Within an ML model of a dielectric-dependent hybrid+SOC, CaSnO3/Ba0.5Pb0.5TiO3 on PrScO3(001) (remark: this method failed a lab check) is found to have a hole barrier from the first layer into the second of -1.59 eV. BaFe5O7 (P21/m) was studied in ML-r2SCAN+U, where its hole mass equals 12.6 m_e. non-crystalline (Si₀.₈₄Hf₀.₁₆)O₂ was studied in ML-r2SCAN+rVV10 (remark: a learned potential made the glass), where its formation energy equals -3.06 eV/atom. an InAs₀.₁₂₅P₀.₈₇₅/In₀.₈₇₅Ga₀.₁₂₅As₀.₅₆₂₅P₀.₄₃₇₅ heterostructure grown on GaSb(001) was studied in ML-HSE06+SOC (remark: this method failed a lab check), where its hole barrier from the first layer into the second equals -0.15 eV.